Estimated by a model fitted to DFT

ML-estimated r2SCAN+rVV10 predicts that the Pm-3m ScAl3(100)/R-3m PdCoO2(0001) interface has an interfacial work of separation of 5.54 J/m^2.